All results below come from a machine-learned surrogate that estimates what the named method would give; none is a calculation or measurement. Some random noise has been added.

When one Cu atom in an interstitial position sitting between the Pt2Ge film and the Si(001) surface (remark: an idealized interface) is treated with ML-r2SCAN, the interfacial segregation energy is -1.9 eV.
If you need the bulk-to-interface segregation energy for the Se-on-Si substitution at the junction of Ta and SiGe(001) (remark: an idealized interface), ML-r2SCAN gives -2.3 eV.
At the ML-r2SCAN level, the interfacial dopant segregation energy for Se on the Si sublattice located at the Si(001)/YH2 (relaxed from COD 9009050) boundary (remark: an idealized interface) is -3.26 eV.
For the segregation energy per atom (most stable interface position minus a position inside the semiconductor) of B at a site normally held by Ge at the junction of amorphous La0.6Al0.4O1.5 and Ge(001) (remark: an idealized interface; a learned potential made the glass), ML-r2SCAN yields -2.1 eV.
